V3Ge on GaP(001) by ML-r2SCAN meta-GGA → interface energy 0.43 J/m²
(100) CoHoC2 surface (Amm2, no. 38) by ML-BEEF-vdW, on RPBE's structures → adsorption energy of H by BEEF-vdW -0.69 eV
GaSi2As (Pmn21, no. 31) by ML-r2SCAN+rVV10 → energy of formation -0.18 eV per atom
NaTa0.75Sb0.25O3/LaAl0.25Ga0.75O3 heterostructure, strained to LaScO3 (001) by an ML model of a dielectric-dependent hybrid + spin-orbit coupling (remark: this method failed a lab check) → hole barrier from the first layer into the second -0.25 eV
(110) Bi12Ir4Li surface (Im-3, no. 204) by ML-r2SCAN+rVV10 → work function 4.22 eV
SbTeI (C2/m, no. 12) by ML-r2SCAN meta-GGA → predicted band gap 1.12 eV
RuCr (P-1, no. 2) by ML-r2SCAN meta-GGA → plasma frequency 2.54 eV
α-In2Se3 monolayer (tetrahedral In down)/Mo (110) interface by ML-r2SCAN+rVV10 → unrelaxed work of separation 5.17 J/m²
NbNi3 on Ge (100) by ML-r2SCAN with HSE06 band edges (remark: this method failed a lab check) → electron barrier 0.54 eV
B12H25NPo13 (P1, no. 1) by ML-HSE06 hybrid DFT → predicted band gap 1.11 eV
ordered Ga1.75Al0.25O3 (P-1, no. 2), nitrogen replacing oxygen by ML-r2SCAN with HSE06 band edges (remark: further charges may be stable) → transition level above valence band (0/-1) 1.89 eV
Na2Se (Fm-3m), B on Se's site, in the growth that favours it most by ML-r2SCAN+rVV10 with HSE06 band edges (remark: further charges may be stable) → formation energy with Fermi level in mid gap 3.21 eV